Cs₃(SH)S (No. 14) by ML-DFT-HSE06 -> predicted E_gap with SO coupling 3.18 eV
LaYNiGa (No. 38) by ML-DFT-r2SCAN -> real part of the dielectric function at 633 nm -1.8
a-Zr₀.₇₈Ba₀.₁₈Ta₀.₀₄ (ρ = 2.014 g/cm³) by ML-r2SCAN+rVV10 (remark: a learned potential made the glass; the potential biases the coordination) -> mean coordination 9.2
RaAl(BO₃)F₂ (No. 190) by ML-DFT-r2SCAN -> mh (∥ ab) 5.4 m₀